Predictions of a model fitted to DFT (not first-principles results)

At the ML-DFT (r2SCAN) level, hexagonal Ca9ReSi3Ir3 (#189) shows an elastic shear modulus of 26.7 GPa.
At the ML-DFT (r2SCAN) level, Y2TaNi4Ga3 (P-4m2) shows an elastic shear modulus of 39.7 GPa.
According to ML-DFT (r2SCAN), tetragonal Mg2MoCo5B2 (#127) has an elastic shear modulus of 111 GPa.
According to ML-DFT (r2SCAN), Ca3In2Ga4 (C2/m) has an elastic shear modulus of 34.3 GPa.
At the ML-DFT (r2SCAN) level, tetragonal LiZnNbO4 (#95) shows an elastic shear modulus of 53 GPa.
According to ML-r2SCAN+U+rVV10, trigonal Cu7RuO16 (#164) has an elastic shear modulus of 66 GPa.
At the ML-r2SCAN+rVV10 level, rhombohedral YIn3 (#166) shows an elastic shear modulus of 29.4 GPa.
According to ML-r2SCAN+U, Fe2Ni3AlO6 (C2) has an elastic shear modulus of 74 GPa.